Formula, Symmetry, Case, Theory, Remark, Result
Al(111) deposited on ZrO2(100) (polar orthorhombic hafnia type), -, -, ML-r2SCAN+rVV10 with HSE06 band edges, -, electron barrier 1.12 eV
Ba3Be4Si4B4Te21, #4, -, ML-r²SCAN, -, electronic permittivity 7.96
(310) Co8Rh surface, #139, -, ML-r²SCAN, -, surface energy 2.57 J/m2
(331) fluorite calcium fluoride surface, -, from the bulk band edges, ML-HSE06, -, ionization energy 8.93 eV
Sr6Ag5In, #71, -, ML-r²SCAN, -, estimated band gap 0.00 eV
Ca4PdIn3, Pmm2, -, ML-r²SCAN, -, bulk modulus 37.7 GPa
Ir3VSeS3, #160, -, ML-r2SCAN+rVV10, -, bulk modulus 124 GPa
β-Ga0.75Al1.25O3/β-Ga0.5Al1.5O3 on β-AlGaO3(−201), -, -, an ML model of a dielectric-dependent hybrid with spin–orbit coupling, this method failed a lab check, electron barrier from the first layer into the second 0.19 eV